Ta3Mo4Sn [P4/mmm]; ML-r²SCAN; λ × ρ_0 13 ×10⁻¹⁶ Ω m²
Sr2K2In2N [I41/amd]; ML-r²SCAN; λ × ρ_0 50 ×10⁻¹⁶ Ω m²
Y2Zr5Se3 [Ibam]; ML-r²SCAN; λ × ρ_0 30 ×10⁻¹⁶ Ω m²
La5Tl18Ge12 [P6/mmm]; ML-r²SCAN; λ × ρ_0 39 ×10⁻¹⁶ Ω m²